Predictions of a model fitted to DFT for materials that may not exist (not simulated directly).

Formula & Symmetry & Case & Method & Remark & Result \\
\hline
MgS$_{1-x}$Se$_x$ (x = 0.6875)–AlAs$_{1-x}$Sb$_x$ (x = 0.4375) heterointerface, strained to GaAs$_{0.625}$Sb$_{0.375}$ (001) & - & - & ML-HSE06 with spin–orbit coupling & this method failed a lab check & conduction band offset (second layer relative to the first layer) 0.0 eV \\
FeCoGa$_6$ & Cmmm, no. 65 & interchange of one Ga atom and one Co atom, charge: 0 & ML-r²SCAN & - & defect formation energy E$_{form}$ of a closely spaced antisite pair 1.7 eV \\
Li$_5$LaSi$_2$O$_8$ & C2, no. 5 & - & ML-r²SCAN & - & heat of formation -2.8 eV per atom \\
HgGa$_4$Sb$_4$Te & R3m, no. 160 & Ge substitutional on Ga (Ge$_\text{Ga}$) & ML-r2SCAN+rVV10 with HSE06 band edges & further charges may be stable & (+1/0) charge transition level above the VBM 0.5 eV \\
In$_{0.125}$Al$_{0.875}$As$_{0.375}$Sb$_{0.625}$–In$_x$Al$_{1-x}$As (x = 0.9375) heterointerface, strained to GaAs$_{0.25}$Sb$_{0.75}$ (001) & - & - & ML-HSE06 with spin–orbit coupling & this method failed a lab check & valence band offset (first layer relative to the second layer) 0.1 eV \\
Hf4Bi9Ge5 & R-3m & - & ML-r²SCAN & - & electron-phonon resistivity at 300 K 69 uOhm cm \\
SrPuCl$_6$ & R$\bar{3}$, no. 148 & - & ML-r2SCAN+U & - & estimated energy gap 1.6 eV \\
MgIn$_2$Sn$_2$Sb$_2$ (0001) & R$\bar{3}$m, no. 166 & - & ML-r²SCAN & - & E$_{surf}$ 0.4 J m-2 \\
I$\bar{4}$2d CuAlS$_2$ (110)/Fm$\bar{3}$m TbN (100) interface & - & - & ML-r2SCAN+rVV10 with HSE06 band edges & 4f levels left out & valence band offset (film relative to the substrate) -0.5 eV \\
AgNbO$_3$–La$_x$Bi$_{1-x}$InO$_3$ (x = 0.5) heterointerface, strained to KNb$_{0.75}$Sb$_{0.25}$O$_3$ (001) & - & - & an ML model of a dielectric-dependent hybrid with spin–orbit coupling & this method failed a lab check & conduction band offset (second layer relative to the first layer) 1.8 eV \\
crystalline Pd3W on amorphous HfO2 & - & - & ML-r²SCAN & a learned potential made the glass; this method failed a lab check & effective gate work function φ$_m$,eff 4.5 eV \\
InP$_2$ & C2/c, no. 15 & interstitial H atom (H$_\text{i}$), growth conditions giving the lowest defect formation energy & ML-r2SCAN with HSE06 band edges & further charges may be stable & formation energy for E$_F$ in the middle of the band gap 1.3 eV \\
Al4SbP3 & I-42m & (001) surface & ML-r2SCAN+rVV10 & - & E$_{surf}$ 1.3 J m-2 \\
Fm-3m Co(110) on Pmc21 AlGaN2(100) [wurtzite (11-20)] & - & - & ML-r2SCAN+rVV10 with HSE06 band edges & this method failed a lab check & electron injection barrier 2.0 eV \\
YLi$_3$As$_2$ (11$\bar{3}$) & C2/m, no. 12 & - & ML-RPBE & - & ΔE_N (RPBE) 1.1 eV \\
amorphous Ge2In2O7 on 4H-SiC & - & - & ML-r2SCAN with hybrid band edges & a learned potential made the glass; this method failed a lab check & conduction-edge offset (barrier for electrons) -1.6 eV \\